Machine-learning estimates:

Q: What does ML-DFT-r2SCAN give for a CrMn gate on silica (remark: a learned potential made the glass; this method failed a lab check)?
A: The effective work function (EWF) is 4.15 eV.

Q: What does ML-DFT-r2SCAN give for As3Cl3F14Fr3Na2Y [P-1]?
A: The CBM effective mass is 3.8 m_0.

Q: What does ML-r2SCAN+rVV10 with HSE06 band edges give for monolayer arsenene on Ag(110) (remark: this method failed a lab check)?
A: The n-type barrier height is 0.50 eV.

Q: What does ML-r2SCAN+rVV10 with HSE06 band edges give for rhombohedral indium monoselenide (0001) with a perovskite potassium magnesium hydride (110) overlayer?
A: The E_v(film) - E_v(substrate) is -0.37 eV.

Q: What does ML-DFT-HSE06 give for Ge vacancy in Li2GeSe3 [Cmc21] (remark: further charges may be stable)?
A: The trap level E_t − E_v (0/-) is 1.74 eV.

Task: estimate the ML-DFT-r2SCAN result for ordered GaGe0.75Si0.25Se [P21].
Answer: ε_elec from r2SCAN 9.7

Q: What does ML-r2SCAN and r2SCAN+rVV10 give for Li2Y2PaS6 (lithium yttrium protactinium sulfide) [C2/m]?
A: The low-frequency dielectric constant is 16.0.

Task: estimate the ML-DD-RSH-CAM result for a Pt antisite on the Cs site (Pt_Cs) in Cs2Pt3Se4 (cesium platinum selenide) [Fddd] (remark: further charges may be stable).
Answer: trap level E_t − E_v (+/0) 0.48 eV